Estimated by a model fitted to DFT

wurtzite BeO in P63mc, no. 186, diffusion of interstitial bismuth, q = +5 | estimated r2SCAN | migration barrier: 3.79 eV
bulk 2H-WS2 in P63/mmc, no. 194, diffusion of interstitial tantalum, q = 0 | estimated HSE06 | migration barrier: 1.42 eV
MgO, diffusion of interstitial titanium, q = +1 | ML-estimated r2SCAN | migration barrier: 0.91 eV
SiC in F-43m, Bi migration by the interstitial mechanism, 3C, charge +3 | estimated r2SCAN | migration barrier: 3.83 eV